Rough figures, taken from calculations and perturbed at random

[approximate HSE06] monoclinic HfO2, tungsten atom occupying a hafnium site (remark: some electrons of W_Hf(-3) may be the host's own): transition level above valence band (-1/-3) = 5.55 eV